# Properties predicted by machine learning for possibly hypothetical materials

ML-DFT (r2SCAN) gives largely disordered LaNi deposited on alumina (remark: a learned potential made the glass) an unrelaxed W_sep of 3.37 J m⁻².

ML-DFT (r2SCAN) predicts that crystalline WLuC2 deposited on zirconia, with 4.5 O/nm² at the interface (remark: a learned potential made the glass) has an unrelaxed W_sep of 3.90 J m⁻².